| formula | symmetry | system | functional | remark | result |
|---|---|---|---|---|---|
| 1L phosphorene/In (101) | - | - | ML-r2SCAN+rVV10 with HSE06 band edges | this method failed a lab check | Schottky barrier height for electrons 0.33 eV |
| Ir₆Nb₄Ti | P6̄c2, no. 188 | - | ML-PBEsol | - | estimated E_g 0.00 eV |
| AuTiZr₂ | P4₂/mmc, no. 131 | - | ML-r²SCAN | - | plasma frequency ω_p 2.81 eV |
| a-HfO₂–WMn interface | - | - | ML-r²SCAN | a learned potential made the glass | rigid work of separation 2.98 J/m2 |
| Ca₂O₈Ti₃ | C2/m, no. 12 | (1 1 1)-oriented surface | ML-r²SCAN | - | specific surface energy 0.85 J/m2 |
| magnesium selenide | P4/nmm, no. 129 | - | ML-HSE06 with spin-orbit coupling | - | estimated E_g 2.95 eV |
| Fe | R-3m | dilute Cu solute | ML-r2SCAN+rVV10 | - | enthalpy of dissolution of the solute from its elemental form 0.56 eV |
| 1L SnSe/Nb (110) | - | - | ML-r2SCAN+rVV10 with HSE06 band edges | this method failed a lab check | Schottky barrier height for electrons 0.73 eV |